A fitted model's guesses for real and hypothetical materials (not calculations).

compound, method, remark, electron tunneling barrier [eV]
amorphous Si0.9Ge0.1Nb1.95 on GaN, ML-r2SCAN with hybrid band edges, a learned potential made the glass; this method failed a lab check, 0.7
amorphous B₀.₇P₀.₃O₁.₈/InAlAs₂ interface, ML-r2SCAN with hybrid band edges, a learned potential made the glass; this method failed a lab check, 3.8
amorphous Be₀.₇Si₀.₃O₁.₃/4H-SiC interface, ML-r2SCAN with hybrid band edges, a learned potential made the glass; this method failed a lab check, 2.3
amorphous B2Ti2O7 on SiGe, ML-r2SCAN with hybrid band edges, a learned potential made the glass; this method failed a lab check, 1.0
amorphous Nb₀.₉Lu₀.₁O₂.₄/GaN interface, ML-r2SCAN with hybrid band edges, a learned potential made the glass; this method failed a lab check, 0.8
amorphous Ti₀.₆Al₀.₄O₁.₈/GaN interface, ML-r2SCAN with hybrid band edges, a learned potential made the glass; this method failed a lab check, 1.1
amorphous Dy0.8Zn0.2O1.4 on monolayer WS2, ML-r2SCAN with hybrid band edges, a learned potential made the glass; this method failed a lab check; 4f levels left out, 2.6
amorphous Sc₀.₈Hf₀.₂O₁.₆/GaSb interface, ML-r2SCAN with hybrid band edges, a learned potential made the glass; this method failed a lab check, 2.3
amorphous Tb₀.₇B₀.₃O₁.₅/4H-SiC interface, ML-r2SCAN with hybrid band edges, a learned potential made the glass; this method failed a lab check; 4f levels left out, 0.7
amorphous Ca₀.₆Zr₀.₄O₁.₄/Si interface, ML-r2SCAN with hybrid band edges, a learned potential made the glass; this method failed a lab check, 1.5
amorphous Nb0.6B0.4O2.1 on 4H-SiC, ML-r2SCAN with hybrid band edges, a learned potential made the glass; this method failed a lab check, 0.1
amorphous GeCaO₃/GaN interface, ML-r2SCAN with hybrid band edges, a learned potential made the glass; this method failed a lab check, 1.3